{"compound": "KNaMg2Br3F3", "space_group": "P21", "method": "ML-r2SCAN and r2SCAN+rVV10", "largest ω_LO among the polar modes [cm-1]": 514}
{"compound": "CsSiAsTe", "space_group": "C2/c", "method": "ML-r2SCAN and r2SCAN+rVV10", "largest ω_LO among the polar modes [cm-1]": 429}